Estimated by a model fitted to DFT

- 4H-SiC, Bi<sub>C</sub>–C<sub>i</sub> complex: surrogate DFT-HSE06 binding energy (Fermi level at the conduction band minimum, positive = bound) 0.92 eV
- wurtzite AlN, Fe<sub>Al</sub>–W<sub>Al</sub> complex: estimated DFT-HSE06 binding energy (Fermi level at the conduction band minimum, positive = bound) -0.05 eV
- zinc-blende GaP [#216], C<sub>P</sub>–S<sub>P</sub> complex: ML-DFT-HSE06 binding energy (Fermi level at the conduction band minimum, positive = bound) 0.38 eV
- α-Al<sub>2</sub>O<sub>3</sub> [#167], K<sub>Al</sub>–Cu<sub>i</sub> complex: estimated DFT-HSE06 binding energy ((K<sub>Al</sub>-Cu<sub>i</sub>)<sup>0</sup> formed from K<sub>Al</sub><sup>2-</sup> + Cu<sub>i</sub><sup>2+</sup>, positive = bound) 2.19 eV
- wurtzite GaN, Mn<sub>Ga</sub>–O<sub>i</sub> complex: estimated DFT-HSE06 (remark: shallow levels aren't counted) E<sub>c</sub> − ε(2+/+) 2.96 eV
- tungstenite (WS<sub>2</sub>) [#194], W<sub>S</sub>–Li<sub>i</sub> complex: ML-DFT-HSE06 binding energy ((W<sub>S</sub>-Li<sub>i</sub>)<sup>0</sup> formed from W<sub>S</sub><sup>-</sup> + Li<sub>i</sub><sup>+</sup>, positive = bound) 0.47 eV
- monoclinic ZrO<sub>2</sub>, Nb<sub>Zr</sub>–Sb<sub>Zr</sub> complex: surrogate DFT-HSE06 binding energy (Fermi level in the middle of the gap, positive = bound) -0.05 eV
- sphalerite-type CdTe, pair made of a W-for-Cd substitution and vanadium at an interstitial site: estimated DFT-HSE06 binding energy ((W<sub>Cd</sub>-vanadium<sub>i</sub>)<sup>2+</sup> formed from W<sub>Cd</sub><sup>+</sup> + vanadium<sub>i</sub><sup>+</sup>, positive = bound) 0.1 eV
- monoclinic HfO<sub>2</sub> [#14], In<sub>Hf</sub>–V<sub>Hf</sub> complex: surrogate DFT-HSE06 (remark: shallow levels aren't counted) ε(+/0) − E<sub>v</sub> 0.66 eV
- zinc-blende GaSb [F-43m], As on Ga's site next to Mg on Ga's site: estimated DFT-HSE06 (remark: shallow levels aren't counted) ε(0/-) − E<sub>v</sub> 0.59 eV
- BN [F-43m], Y migration by the interstitial mechanism, zinc-blende, charge +1: ML-predicted DFT-HSE06 migration barrier 1.9 eV
- diamond cubic Si, Ag<sub>Si</sub>–Be<sub>i</sub> complex: ML-DFT-HSE06 binding energy ((Ag<sub>Si</sub>-Be<sub>i</sub>)<sup>0</sup> formed from Ag<sub>Si</sub><sup>0</sup> + Be<sub>i</sub><sup>0</sup>, positive = bound) 1.58 eV